Calculated results with some random noise added

Calculations on a pair made of a Sc atom occupying a Hf lattice site and a Ti atom occupying a Hf lattice site (Sc_{Hf}–Ti_{Hf}) in orthorhombic hafnium oxide (HfO₂) [Pca2₁] with approximate DFT-HSE06 (remark: the host may rearrange around Sc_Hf–Ti_Hf(+2); the host may rearrange around Sc_Hf(+1)) yield an Eb for Sc_{Hf}⁺ + Ti_{Hf}⁺ -> (Sc_{Hf}-Ti_{Hf})²⁺ (> 0 is attractive) of 0.08 eV.
With approximate DFT-HSE06, we obtain for a pair made of a Ti atom occupying a Si lattice site and the H interstitial (Ti_{Si}–Hᵢ) in 4H-silicon carbide an Eb for Fermi energy at mid-gap (> 0 is attractive) of 0.84 eV.